# Estimates from a network trained on simulations (not calculations)

Crystal; Symmetry; Case; Method; Remark; Result
orthorhombic SrCdSbN3; Pna21; -; ML-r2SCAN; -; bulk modulus 94 GPa
rhombohedral Ti2Ru3Hf2; R3m; -; ML-r2SCAN; without LO-TO splitting; maximum zone-center phonon frequency (no LO-TO splitting) 270 1/cm
tetragonal C8H8Br2CoN4; I4122; -; ML-r²SCAN+rVV10; without LO-TO splitting; maximum zone-center phonon frequency (no LO-TO splitting) 3307 1/cm
orthorhombic Ag2SnO2S; Cmc21; O vacancy defect, in the growth environment that most promotes this defect; ML-r²SCAN+rVV10 with HSE06 band edges; further charges may be stable; formation energy with the Fermi level at midgap 0.82 eV
a-La0.86O0.08H0.06 (2.735 g/cm3); -; -; ML-r²SCAN+rVV10; a learned potential made the glass; energy of formation ΔE_f -0.27 eV/atom
RuPdCuAl; F-43m; -; ML-r2SCAN; -; ΔE_f -0.33 eV/atom
a-Ta0.85Si0.09Zn0.06O2.365; -; -; ML-r²SCAN+rVV10; a learned potential made the glass; density ρ 6.99 g cm⁻³
monoclinic Cu5Ga2S7; C2; -; ML-r2SCAN; -; ΔE_f -0.56 eV/atom
film of CuAl2 on AlAs (110); -; -; ML-r²SCAN with HSE06 band edges; this method failed a lab check; n-type SBH 0.86 eV
TiN (110)/single-layer WS2; -; -; ML-r²SCAN+rVV10; -; work of separation without relaxation 1.10 J m-2
Al(111) on InTaO4(010) (wolframite structure); -; -; ML-r²SCAN+rVV10; this method failed a lab check; work of separation 1.60 J m-2
tetragonal Si6Pd3RuRh2; I4/mmm; -; ML-r2SCAN; -; predicted bandgap energy 0.00 eV
orthorhombic GaRh3O6; Pmma; -; ML-HSE06; -; ΔE_f -1.12 eV/atom
cubic Ni3MnS4; P-43m; -; ML-r2SCAN; -; ΔE_f -0.53 eV/atom
amorphous La75Ti14Nb11 oxide; -; -; ML-r2SCAN; a learned potential made the glass; static relative permittivity ε_r 25.2
triclinic Ag2ScRuO5; P1; neutral O vacancy defect, O-rich chemical potentials; ML-r2SCAN; -; formation energy 2.66 eV
triclinic VRh8Pt2; P-1; -; ML-r²SCAN+rVV10; -; modulus of rigidity (G) 145 GPa
F-43m ZnSe(110) on Fm-3m AgBr(100); -; -; ML-r²SCAN+rVV10; this method failed a lab check; work of separation 0.48 J m-2
hexagonal LuYO3; P63/mmc; -; ML-HSE06; -; predicted bandgap energy 4.72 eV
monoclinic ordered AgInSe1.5S0.5; C2; As replacing S, in the growth environment that most promotes this defect; ML-r²SCAN+rVV10 with HSE06 band edges; further charges may be stable; formation energy with the Fermi level at midgap 1.07 eV
junction between β-AlxIn1−xGaO3 (x = 0.75) and β-(AlxGa1−x)2O3 (x = 0.25) on β-Al0.25In0.25Ga1.5O3(001); -; -; an ML model of a dielectric-dependent hybrid with spin–orbit coupling; this method failed a lab check; valence band discontinuity ΔE_v (positive if higher in β-Al0.75In0.25GaO3) -0.07 eV
KLa2Ti2NbO10; Pm; -; ML-r2SCAN; -; modulus of rigidity (G) 50 GPa
C11H11NO4S; P-1; -; ML-r²SCAN+rVV10; -; electron band mass 6.6 m_0
orthorhombic MgBeSe2; Pna21; temperature: 300; ML-r²SCAN+rVV10; -; isotope-pure κ_ph at T = 300 K, averaged over directions (BTE, r2SCAN) 16.6 W/(m K)